{"formula": "Li3SbO4", "sg": "No. 13", "case": "(010) surface plane, from the bulk band edges", "xc": "ML-r²SCAN", "ionisation energy [eV]": 6.85}
{"formula": "Pb3O2I2", "sg": "No. 62", "case": "(111) surface plane, from the bulk band edges", "xc": "ML-r²SCAN", "ionisation energy [eV]": 5.78}
{"formula": "Bi2O(SO4)2", "sg": "No. 92", "case": "(100) surface plane, from the bulk band edges", "xc": "ML-r²SCAN", "ionisation energy [eV]": 7.77}
{"formula": "hexagonal perovskite Ba3Cr2WO9", "case": "(20-21) surface plane, from the bulk band edges", "xc": "ML-r2SCAN+U", "ionisation energy [eV]": 4.46}